monolayer HfSe2 on Ta(110) by ML-r²SCAN+rVV10 → unrelaxed work of separation W<sub>sep</sub> 1.9 J m⁻²
monolayer antimonene on Ni(111) by ML-r²SCAN+rVV10 → unrelaxed work of separation W<sub>sep</sub> 1.6 J m⁻²
monolayer h-BN on Hf(0001) by ML-r²SCAN+rVV10 → unrelaxed work of separation W<sub>sep</sub> 1.5 J m⁻²
HfSe<sub>2</sub> monolayer on a Ru(10-11) electrode by ML-r²SCAN+rVV10 → unrelaxed work of separation W<sub>sep</sub> 1.5 J m⁻²